Rough figures, taken from calculations and perturbed at random

We ran approximate HSE06 on the first-neighbour pair formed by the N interstitial and Ge at a site normally held by Ga in wurtzite GaN and found that its binding energy (positive if they attract) (Fermi level at mid-gap) is -0.05 eV. When interstitial W atoms in the +2 charge state in Y3Al5O12 (garnet, unpaired electrons: 2) is calculated with approximate r2SCAN, the activation energy for migration (in all three dimensions) is 1.6 eV. When the Sc_Hf-V_O complex in HfZrO4 in Pc (an ordered alloy) is calculated with approximate HSE06, the binding energy (positive if they attract) (Sc_Hf(-1) + v_O(-1) → Sc_Hf–v_O(-2)) is 0.08 eV. We ran approximate HSE06 on a nearest-neighbor pair of Sn at a Hf site and Lu replacing a Hf atom in monoclinic HfO2 and found that its binding energy (positive if they attract) (Lu_Hf(+1) + Sn_Hf(0) → Lu_Hf–Sn_Hf(+1)) is -0.03 eV. When a nearest-neighbor pair of an O_i interstitial and an oxygen interstitial in hexagonal La2O3 is calculated with approximate HSE06, the energy released by the reaction O_i(0) + O_i(0) → O_i–O_i(0) is -0.64 eV. When a nearest-neighbor pair of O at a N site and a Hf_Si substitution in β-Si3N4 is calculated with approximate HSE06 (remark: the host may rearrange around O_N(0)), the binding energy for all-neutral constituents is 0.55 eV. When B on Si's site next to P on Si's site in orthorhombic Si2N2O is calculated with approximate HSE06, the 0/-2 level below the conduction band minimum is 0.79 eV. When a complex of a boron-on-carbon substitution and a vanadium-on-silicon substitution in 4H-SiC in P6₃mc, No. 186 is calculated with approximate hybrid DFT (HSE06) (remark: at or just beyond a band edge in HSE06), the transition level above valence band (+1/0) is -0.19 eV. When the nearest-neighbour configuration of Si occupying one Al site and Ca on the La sublattice in rhombohedral LaAlO3 is calculated with approximate HSE06, the binding energy associated with Ca_La(-1) + Si_Al(+1) → Ca_La–Si_Al(0) is -0.09 eV. We ran approximate HSE06 on a Si vacancy in Si-I (remark: the host may rearrange around v_Si(-2)) and found that its ε(-1/-2) − E_V is 0.74 eV. We ran approximate HSE06 on a Si_As substitution paired with a vacancy on the As site in zinc-blende GaAs (remark: v_As can rearrange into a lower defect) and found that its neutral binding energy is 0.87 eV. When Br atom at an interstitial site in the +1 charge state in anatase TiO2 is calculated with approximate r2SCAN, the migration energy (in all three dimensions) is 0.65 eV. When the Cl_S-P_S complex in bulk 2H-MoS2 is calculated with approximate HSE06, the ε(0/-1) referenced to the valence band edge is 0.97 eV. When Mg substituting for Zr next to Sr at a Zr site in monoclinic ZrO2 is calculated with approximate HSE06, the energy lowering upon pairing, Mg_Zr(-2) + Sr_Zr(-2) → Mg_Zr–Sr_Zr(-4) is -0.42 eV. We ran approximate HSE06 on one H atom in an interstitial position and one Cl atom in place of a host Se atom side by side in bulk 2H-WSe2 and found that its binding energy for all-neutral constituents is 0.53 eV. When the Mg_Al substitutional defect immediately neighbouring substitutional B on the Al site in wurtzite AlN in P63mc is calculated with approximate HSE06, the transition level above valence band (0/-1) is 1.81 eV.